# Estimates from a network trained on simulations for real and hypothetical materials

Formula	Method	Remark	W_sep [J/m2]
R-3m Bi(0001) on R-3m RbTmO2(10-14)	ML-r2SCAN+rVV10	this method failed a lab check	0.32
RuAl(110)/MnPS3(001) stack	ML-r2SCAN+rVV10	this method failed a lab check	1.31